crystal & symmetry & functional & wavelength (dip in reflectance) [nm] \\
\hline
Y2Pd4GaSb3 & P-4m2 & ML-DFT-r2SCAN & 567 \\